Estimated by a model fitted to DFT

ML-r²SCAN+rVV10 gives Pm-3m Cu3Au(100) on Fd-3m MgAl2O4(100) (remark: this method failed a lab check: work of separation) an interfacial work of separation of 1.35 J m⁻².
ML-r²SCAN+rVV10 predicts that orthorhombic CuSbS2(001) with a rhombohedral PdCoO2(01-12) overlayer (remark: this method failed a lab check: work of separation) has an interfacial work of separation of 1.11 J m⁻².
ML-r²SCAN+rVV10 predicts that hexagonal Pt2Ge(11-21) with a fcc Al(111) overlayer has an interfacial work of separation of 3.33 J m⁻².
ML-r²SCAN+rVV10 gives NiAl(110) on Mg-ended cubic perovskite-type KMgF3(001) (remark: this method failed a lab check: a work of adhesion's change between two substrates) an interfacial work of separation of 0.6 J m⁻².